Neither calculated nor measured, every value below is a machine-learned model's estimate of what the named method would find. Some random noise has been added.

Estimated work of separation for a layer of Cu(111) on a substrate of TaSi2(0001) with a sheet density of 7.6e14 oxygen atoms per cm² sandwiched between them (remark: this method has passed no lab check, and failed one on pairs that react) (surrogate r²SCAN+rVV10): 1.25 J/m².
Applied to TiN(001) on Zr-terminated ZrB2(0001) with boron at 2.9 atoms per nm² where the two meet (remark: this method has passed no lab check, and failed one on pairs that react), surrogate r²SCAN+rVV10 gives the relaxed separation energy per unit area as 3.2 J/m².
Applied to Rh(111) on PtSi(011) with a sheet density of 3.9e14 sulfur atoms per cm² between them (remark: this method has passed no lab check, and failed one on pairs that react), surrogate r²SCAN+rVV10 gives the work of separation as about 2.38 J/m².
The value we adopt for the surrogate r²SCAN+rVV10 work of separation (relaxed separated slabs minus the joined interface, per unit area, with the impurity on its preferred side) of an overlayer of TiN(001) on rutile-structured TiO2(100) with hydrogen at an areal density of 13.6 nm^-2 at the buried interface (remark: this method failed a lab check: a work of adhesion's change between two substrates) is 0.4 J/m².
Method: surrogate r²SCAN; property: work of separation after relaxation; structure: MoB2(10-14) covered first with a sheet density of 4.3e14 oxygen atoms per cm² and then with RuAl(110) (remark: not checked against measurements); value: 2.3 J/m².
The surrogate r²SCAN+rVV10 work of adhesion (energy per area to part the interface into relaxed surfaces, leaving the impurity where the energy is lower) for the W(110)/ThO2(111) interface after the addition of chlorine at 10.2 atoms per nm² (remark: this method failed a lab check: a work of adhesion's change between two substrates) is 0.59 J/m².
Method: surrogate r²SCAN+rVV10; property: film-substrate work of separation (including relaxation, with the impurity remaining on the surface where it is more stable); structure: Cr(110) in contact with YSi(111) across an interface containing 9.0 atoms of chlorine per square nanometre (remark: this method has passed no lab check, and failed one on pairs that react); value: 0.54 J/m².
